Calculated results with some random noise added

approximate HSE06 predicts that a nearest-neighbor pair of interstitial oxygen and titanium in place of one hafnium atom in polar orthorhombic HfO2 has a binding energy for all-neutral constituents of 0.76 eV.